# Output of a DFT surrogate for real and hypothetical materials

Calculations on Sb_Te in In6TeO12 (space group R-3) with ML-r2SCAN with HSE06 band edges (remark: further charges may be stable) yield a charge-state transition level (0/-1) referenced to the VBM of 0.91 eV.